Neural-network predictions for real and hypothetical materials (not calculations):

ML-HSE06 + spin-orbit coupling predicts that Al0.3125Ga0.6875As0.9375P0.0625/In0.5Ga0.5As0.125P0.875 on In0.25Ga0.75Sb(001) (remark: this method failed a lab check) has a CBO (In0.5Ga0.5As0.125P0.875 − Al0.3125Ga0.6875As0.9375P0.0625) of 0.01 eV.